None of the values below was calculated or measured; each is a machine-learned estimate of what the named method would yield. Some random noise has been added.

With exchange and correlation described by ML-r2SCAN+rVV10, the relaxed separation work (lower of the values for leaving the impurity on the film or on the substrate) for an overlayer of Bi(0001) on W-ended CuAl2-type W2B(001) with 6.5 N atoms per square nanometre at the buried interface (remark: this method has passed no lab check, and failed one on pairs that react) is 1.08 J/m².
In this work, the relaxed work of separation for an interface holding 12.1 N atoms per square nanometre between Os(0001) and Co2Si-type Ni2Si(210) (remark: this method has passed no lab check, and failed one on pairs that react) at the ML-r2SCAN+rVV10 level is about 2.4 J/m².
For Ba(110) on Co2Si-type Ni2Si(100) with F at 11.6 atoms per nm² trapped beneath the film (remark: not checked against measurements), the relaxed work of adhesion at the ML-r2SCAN level of theory is 1.8 J/m².
Q: What is the ML-r2SCAN segregation energy per atom (most stable interface position minus a position inside the semiconductor) for amorphous Al2Mg2O5 on Si(001) with substitutional Mg at the interface (remark: an idealized interface; a learned potential made the glass)? A: -1.49 eV.
Here the binding energy (energy released when two neutral defects form a neutral pair) for a pair of adjacent defects in SrTiO3 comprising one W atom in an interstitial position and C occupying one O site is given by ML-HSE06 as 4.9 eV.
Property: defect-pair binding energy; system: Cl at an interstitial site in the first coordination shell of an interstitial Ni atom in silicon (remark: all defects neutral); ML-HSE06 value: 0.67 eV.
The short answer is that the ML-HSE06 pair binding energy (neutral charge states, negative if unbound) for the Sr_Ge substitutional defect directly beside Cl occupying one O site in GeO2 (P3121) is 5.9 eV.
Here the pair binding energy for zinc-blende BAs with one Ni atom in place of a host B atom sitting right next to one Mo atom in an interstitial position (remark: all defects neutral) is given by ML-HSE06 as about 1.95 eV.
At the ML-r2SCAN level, the energy of segregation (dopant at the optimal interface site minus dopant in the semiconductor) for Sn on the Si sublattice at the interface of Si(111) with an overlayer of YRh (remark: an idealized interface) is about -0.6 eV.
The value we adopt for the ML-HSE06 defect-pair binding energy (all species neutral, positive for attraction) of a single Ge vacancy directly beside substitutional Sn on the Ge site in SiGe, ordered as zinc blende (the real alloy is random) is 1.0 eV.
For the defect-defect binding energy for a pair of adjacent defects in germanium comprising Zn occupying one Ge site and the Fe_i defect (remark: all defects neutral), the ML-HSE06 value is about 1.5 eV.
Modelling the Ru(0001)/SrO(001) (rock salt structure) interface with P at a coverage of 2/3 ML (remark: not checked against measurements) with ML-r2SCAN, one finds that the relaxed separation work is 0.4 J/m2.
Result for an interstitial Al atom at the interface that Si(111) forms with Ni5Ga3 (remark: an idealized interface), ML-r2SCAN level, bulk-to-interface segregation energy: -2.4 eV.
With ML-r2SCAN, the work of separation (relaxed, with the impurity staying on whichever surface gives the lower energy) for Hf(0001) on LiCl(001) (rock salt structure) with 4.7e14 atoms/cm² of N where the two meet (remark: not checked against measurements) is 0.7 J/m2.
Entry for Re(0001) in contact with MgWO4(-111) (wolframite structure) across an interface containing B at an areal density of 6.0 nm^-2 (remark: not checked against measurements): ML-r2SCAN relaxed adhesion energy (work per area to split the interface, minimized over which surface keeps the impurity) = about 1.1 J/m².
If you need the film-substrate work of separation (including relaxation, with the impurity remaining on the surface where it is more stable) for Pt(111)/baddeleyite-type ZrO2(001) with 1.1e15 atoms/cm² of Mg between film and substrate (remark: this method failed a lab check: a work of adhesion's change between two substrates), ML-r2SCAN+rVV10 gives 2.0 J/m².
As for the Ca(111)/TaN-ended Ta2N(-12-11) (ε-Fe2N structure) junction incorporating 1.12 ML of F (remark: not checked against measurements), the relaxed separation work (lower of the values for leaving the impurity on the film or on the substrate) with ML-r2SCAN comes out at 1.57 J/m².
Q: What is the ML-r2SCAN relaxed work of adhesion for the interface between Cu3Au(111) and IrO2(110) (rutile structure) containing a sheet density of 1.4e15 B atoms per cm² (remark: not checked against measurements)? A: about 1.47 J/m2.
